Estimated by a model fitted to DFT

According to ML-predicted r²SCAN+rVV10, cubic LaNi2(100) grown on cubic TiRu(111) has a work per unit area to separate the interface into two free surfaces of 3.7 J/m2.

At the ML-predicted r²SCAN+rVV10 level, P63/m Ti3Se4(10-10) on R-3m SrCN2(01-12) (remark: this method failed a lab check: work of separation) shows a work per unit area to separate the interface into two free surfaces of 1 J/m2.

According to ML-predicted r²SCAN+rVV10, Fm-3m YSe(100) on Fm-3m ThN(100) has a work per unit area to separate the interface into two free surfaces of 1 J/m2.

At the ML-predicted r²SCAN+rVV10 level, R-3m Bi(0001) on Fd-3m LaRu2(111) shows a work per unit area to separate the interface into two free surfaces of 1.9 J/m2.

At the ML-predicted r²SCAN+rVV10 level, orthorhombic ScGe(001) grown on PbFCl-type LaSF(001) (remark: this method failed a lab check: work of separation) shows a work per unit area to separate the interface into two free surfaces of 0.9 J/m2.

At the ML-predicted r²SCAN+rVV10 level, the Ce(111)/ZnAl2O4(001) (spinel structure) interface (remark: this method failed a lab check: a work of adhesion's change between two substrates) shows a reversible work per unit area to separate the interface into two free surfaces of 1.9 J/m2.

At the ML-predicted r²SCAN+rVV10 level, AgMg(110) on LaInO3(100) (orthorhombic perovskite structure) (remark: this method failed a lab check: a work of adhesion's change between two substrates) shows a reversible work per unit area to separate the interface into two free surfaces of 1.6 J/m2.

At the ML-predicted r²SCAN+rVV10 level, rhombohedral As(0001) grown on cubic ZrN(100) shows a work per unit area to separate the interface into two free surfaces of 1.2 J/m2.

According to ML-predicted r²SCAN+rVV10, P63/mmc Co(10-11) on Fddd RuGa2(001) (remark: this method failed a lab check: work of separation) has a work per unit area to separate the interface into two free surfaces of 3.9 J/m2.

At the ML-predicted r²SCAN+rVV10 level, Pnma FeB(001) on C2/m As2Te3(100) (remark: this method failed a lab check: work of separation) shows a work per unit area to separate the interface into two free surfaces of 1 J/m2.

At the ML-predicted r²SCAN+rVV10 level, tetragonal CoGa3(001) grown on B27-TiB(001) shows a work per unit area to separate the interface into two free surfaces of 4.1 J/m2.

At the ML-predicted r²SCAN+rVV10 level, Cmcm TiSi2(001) on Fm-3m Au(110) shows a work per unit area to separate the interface into two free surfaces of 2.6 J/m2.